ML-r²SCAN gives KEuGdO3 in C2/m, no. 12 (for T = 300 K) a median heat-carrier MFP of 35.9 nm.
ML-r²SCAN predicts that CdGa3CuAsO9 in P21/c (at 300 K) has a median heat-carrier MFP of 39 nm.
ML-r²SCAN gives KCePdO3 in C2/m, no. 12 (for T = 300 K) a median heat-carrier MFP of 24.2 nm.
ML-r²SCAN predicts that SrGaP3O10 in P1 (at 300 K) has a median heat-carrier MFP of 8.0 nm.
ML-r2SCAN+rVV10 predicts that Cs2PaSe3 in C2/m, no. 12 (for T = 300 K) has a median heat-carrier MFP of 13.0 nm.
ML-r²SCAN predicts that K6NiSe4 in P63mc (at 300 K) has a median heat-carrier MFP of 16.0 nm.
ML-r2SCAN+rVV10 gives Rb3BiS3 in P213, no. 198 (for T = 300 K) a median heat-carrier MFP of 14.1 nm.
ML-r²SCAN gives MgAl2SnO6 in I4mm (at 300 K) a median heat-carrier MFP of 101 nm.
ML-r2SCAN+rVV10 predicts that InBiTe2 in R3m, no. 160 (for T = 300 K) has a median heat-carrier MFP of 7.9 nm.
ML-r²SCAN gives BaZn2N2 in P-3m1, no. 164 (for T = 300 K) a median heat-carrier MFP of 16.6 nm.
ML-r²SCAN gives HfMg2Al2O7 in P4122, no. 91 (for T = 300 K) a median heat-carrier MFP of 143 nm.
ML-r²SCAN gives K2Sn(NH2)6 in R-3, no. 148 (for T = 300 K) a median heat-carrier MFP of 16.0 nm.
ML-r2SCAN+U predicts that CoIn2Se4 in Fd-3m, no. 227 (for T = 300 K) has a median heat-carrier MFP of 93 nm.
ML-r²SCAN gives MgBeTe2 in Pmn21, no. 31 (for T = 300 K) a median heat-carrier MFP of 112 nm.
ML-r²SCAN predicts that Al(TeO3)I in P21/c (at 300 K) has a median heat-carrier MFP of 34.4 nm.
ML-r²SCAN gives MgHfCo2Bi2 in I-42d, no. 122 (for T = 300 K) a median heat-carrier MFP of 56 nm.